Estimates, from a fitted model

ML-estimated volume per atom V₀ [Å³]:
Cu1 O14 Se2 Te2 Yb2 14.04
Ga3 La1 Ni2 16.94
Au2 Mg1 Mn1 16.78
Co1 Ge1 K1 25.0
Ba2 Ca1 Ni2 O8 Tl2 14.27
Br2 Ga4 H9 Hg1 S1 (No. 15) 17.14
As3 H1 In1 O10 Rb1 14.42
Gd1 Si1 Y1 (No. 166) 25.6